Every entry in this file is a machine-learned estimate of what the listed functional would return, not a calculated or measured result. Some random noise has been added.

The association energy (neutral defects, > 0 is attractive) obtained with estimated HSE06 hybrid DFT for the Hf(i)-Re(Zn) complex in InGaZnO4 (P2/m, no. 10, an ordered alloy) is 0.1 eV.
With estimated HSE06 hybrid DFT, the Eb (energy released on pairing) for neutral pair from neutral constituents for a Pt(Ga)-Ge(Ga) pair in zinc blende gallium(III) phosphide is 0.31 eV.
With estimated HSE06 hybrid DFT, the binding energy (positive if they attract) (between neutral defects) for a substitutional Ta impurity at the Mo site paired with Mn at an interstitial site in 2H-molybdenum disulfide is about 1.5 eV.
We consider a Cl_i-Nb_i pair in cubic AsGa, for which the estimated HSE06 hybrid DFT pairing energy for neutral defects (positive if bound) is 0.87 eV.
At the estimated HSE06 hybrid DFT level, the pairing energy (positive if bound) for neutral defects for interstitial O next to interstitial Ta in zinc-blende GaAs (F-43m) is 1.62 eV.
With the estimated HSE06 hybrid DFT functional, the pairing energy (isolated defects minus complex) for neutral defects for substitutional sulfur on the nitrogen site neighboring an interstitial chromium atom in GaN works out to about 0.6 eV.
System: the Al-Zr pair (Al_Si–Zr_i) in tetragonal O4SiZr (I41/amd, tetragonal); functional: estimated HSE06 hybrid DFT; binding energy E_b for neutral defects (> 0 is attractive): 6.5 eV.
The estimated HSE06 hybrid DFT result for the defect-pair binding energy of the nearest-neighbour pair of Au occupying one Mo site and Si occupying one S site in ML MoS2 (remark: all defects neutral) is 1.6 eV.
Estimated HSE06 hybrid DFT predicts the binding energy (positive if they attract) (between neutral defects) for As on O's site next to interstitial B in anatase TiO2 (I41/amd) to be 1.81 eV.
With estimated HSE06 hybrid DFT, the binding energy of the complex for neutral pair from neutral constituents (> 0 is attractive) for a C-on-S substitution neighboring a Te-on-S substitution in 2H-moly disulfide is about 0.7 eV.
With the estimated HSE06 hybrid DFT functional, the binding energy (neutral defects, positive = bound) for a pair made of the platinum interstitial and the tungsten interstitial in anatase TiO2 (I4_1/amd) works out to 0.0 eV.
The table lists the estimated HSE06 hybrid DFT binding energy (energy released when two neutral defects form a neutral pair) for the Al adatom and substitutional Re on the Te site on neighbouring sites in ML MoTe2 as 1.90 eV.
Our estimated HSE06 hybrid DFT estimate of the defect-defect binding energy for Sb substituting for S and Se occupying one S site on neighbouring sites in ML MoS2 (remark: all defects neutral) is about 0.2 eV.
Going by estimated HSE06 hybrid DFT, the binding energy (positive if they attract) (between neutral defects) for the N_O-Si_O associate in ZrHfO4 (Pc, no. 7, an ordered alloy) should be 1.6 eV.
Next is the (Oᵢ–Cuᵢ) defect complex in zircon-type ZrSiO₄, where estimated HSE06 hybrid DFT puts the pairing energy (neutral defects, positive means attraction) at 2.3 eV.
Estimated HSE06 hybrid DFT binding energy (positive if they attract) (between neutral defects) for As on O's site next to interstitial Ag in rutile SnO2 (P42/mnm): 1.51 eV.
With the estimated HSE06 hybrid DFT functional, the pair dissociation energy (energy needed to split the neutral pair into isolated neutral defects) for an added Pd atom on top of the layer as a nearest neighbour of Bi at a site normally held by Se in ML MoSe2 works out to about 1.7 eV.
